Surrogate-model predictions for real and hypothetical materials.

At the ML-r²SCAN+rVV10 level, a stack of two MoCoTeO6 monolayers (remark: this method failed a lab check) shows a work of adhesion of 0.543 J/m^2.